# Approximate values from a learned model for real and hypothetical materials (not simulated directly)

At the ML-r²SCAN+rVV10 level, MnS₄Ti (space group P2/m, monoclinic) shows an elastic constant (C13) of 13 GPa.
According to ML-DFT (r2SCAN), Co₂Cu₆Ga₄SeV (space group P6̄m2, hexagonal) has an elastic constant (C13) of 77 GPa.
At the ML-r²SCAN+rVV10 level, CoAs (space group Pnma) shows an elastic constant (C13) of 107 GPa.
At the ML-DFT (r2SCAN) level, La3Zr2Al5In2Cu3 (space group Pmm2) shows an elastic constant (C13) of 55 GPa.
At the ML-DFT (r2SCAN) level, S₃Sc₂Ti (space group I4/mmm, tetragonal) shows an elastic constant (C13) of 41 GPa.
According to ML-r²SCAN+rVV10, Ag₂F₈Nb (space group C2/m, monoclinic) has an elastic constant (C13) of 32 GPa.
According to ML-DFT (r2SCAN), Mg2PdBi2 (space group Ibam) has an elastic constant (C13) of 45 GPa.
At the ML-DFT (r2SCAN) level, AcHf4S8 (space group R-3m) shows an elastic constant (C13) of 29 GPa.